- La5Ge4 in P63/mcm, neutral La vacancy, La-rich: ML-r2SCAN unrelaxed defect formation energy 3.37 eV
- Ag2Ge4O9 in C2/m, monoclinic, neutral Ag vacancy (VAg), Ag-rich: ML-r2SCAN unrelaxed defect formation energy 1.23 eV
- Y3AgAl8 in R3m, neutral Y vacancy, Y-rich: ML-r2SCAN unrelaxed defect formation energy 2.82 eV
- NbAl6Te8 in R-3, rhombohedral, neutral Al vacancy (VAl), Al-rich: ML-r²SCAN+rVV10 unrelaxed defect formation energy 1.48 eV